Machine-learning estimates, not calculations

With ML-estimated r2SCAN+rVV10, we obtain for the Ti3AlN(100) (Pm-3m)/Al(110) (Fm-3m) interface an interface separation energy of 2.32 J/m².
With ML-estimated r2SCAN+rVV10, we obtain for the Sc4C3(110) (I-43d)/CuGaS2(110) (I-42d) interface an interface separation energy of 2.44 J/m².
With ML-estimated r2SCAN+rVV10, we obtain for the TiRe(111) (Pm-3m)/TiGe2(010) (Fddd) interface an interface separation energy of 4.59 J/m².
Calculations on the Nb3Sn(111) (Pm-3n)/CaCd2P2(0001) (P-3m1) interface with ML-estimated r2SCAN+rVV10 (remark: this method failed a lab check: work of separation) yield an interface separation energy of 2.6 J/m².
Calculations on the Cr5B3(101) (I4/mcm)/Cu2WS4(001) (I-42m) interface with ML-estimated r2SCAN+rVV10 (remark: this method failed a lab check: work of separation) yield an interface separation energy of 2.02 J/m².
Calculations on the MoSe2(0001) (P6_3/mmc)/BiOCl(001) (P4/nmm) interface with ML-estimated r2SCAN+rVV10 yield an interface separation energy of 0.26 J/m².
With ML-estimated r2SCAN+rVV10, we obtain for the HgPo(100) (Fm-3m)/PbTe(100) (Fm-3m) interface (remark: this method failed a lab check: work of separation) an interface separation energy of 0.82 J/m².
Calculations on R-3m Bi3Se4(0001) on F-43m AlSb(111)B with ML-estimated r2SCAN+rVV10 (remark: this method failed a lab check: work of separation) yield an interface separation energy of 0.3 J/m².
With ML-estimated r2SCAN+rVV10, we obtain for the FeRh(110) (Pm-3m)/Rb2Se3(110) (Cmc2_1) interface (remark: this method failed a lab check: work of separation) an interface separation energy of 1.46 J/m².
Calculations on the HoS(100) (Fm-3m)/BiOI(001) (P4/nmm) interface with ML-estimated r2SCAN+rVV10 (remark: this method failed a lab check: work of separation) yield an interface separation energy of 0.9 J/m².
With ML-estimated r2SCAN+rVV10, we obtain for the La10Si8O3(10-10) (P6/mmm)/TaIr3(111) (Pm-3m) interface an interface separation energy of 3.34 J/m².
With ML-estimated r2SCAN+rVV10, we obtain for the TaO2(100) (P4_2/mnm)/Ir(110) (Fm-3m) interface an interface separation energy of 2.57 J/m².
Calculations on I4/mmm In(101) on R-3c GaF3(0001) with ML-estimated r2SCAN+rVV10 (remark: this method failed a lab check: work of separation) yield an interface separation energy of 1.11 J/m².
Calculations on the MgBr2(0001) (P-3m1)/Cu2HgSiSe4(010) (Pmn2_1) interface with ML-estimated r2SCAN+rVV10 yield an interface separation energy of 0.22 J/m².
Calculations on Cmme Pb2OClF(010) on I-4 Cu2ZnGeTe4(001) with ML-estimated r2SCAN+rVV10 yield an interface separation energy of 0.38 J/m².
With ML-estimated r2SCAN+rVV10, we obtain for the Hf2Te(001) (C2/m)/VIr3(100) (Pm-3m) interface an interface separation energy of 2.87 J/m².
With ML-estimated r2SCAN+rVV10, we obtain for I4/mcm Mo5Si3(101) on R-3c LaAlO3(0001) (remark: this method failed a lab check: work of separation) an interface separation energy of 1.67 J/m².
With ML-estimated r2SCAN+rVV10, we obtain for the Co(10-10) (P6_3/mmc)/MnIr(110) (P4/mmm) interface an interface separation energy of 4.62 J/m².
With ML-estimated r2SCAN+rVV10, we obtain for the Y3Ge5(001) (Fdd2)/V2B3(010) (Cmcm) interface an interface separation energy of 4.4 J/m².
Calculations on Al(111) deposited on Al-terminated 211 MAX-structured V2AlC(0001) with ML-estimated r2SCAN+rVV10 (remark: this method has passed no lab check, and failed one on pairs that react) yield a work of interfacial separation per unit area of 2.26 J/m².
With ML-estimated r2SCAN+rVV10, we obtain for the K2S3(100) (Cmc2_1)/MgB9N(10-11) (R-3m) interface an interface separation energy of 1.16 J/m².
Calculations on the Co2AlSi2(01-11) (P-3m1)/LuMg(100) (Pm-3m) interface with ML-estimated r2SCAN+rVV10 yield an interface separation energy of 3.25 J/m².
With ML-estimated r2SCAN+rVV10, we obtain for the ThOSe(001) (P4/nmm)/SrTiO3(100) (Pm-3m) interface an interface separation energy of 0.63 J/m².
Calculations on the NbAs(001) (I4_1md)/NdCd(100) (Pm-3m) interface with ML-estimated r2SCAN+rVV10 yield an interface separation energy of 3.08 J/m².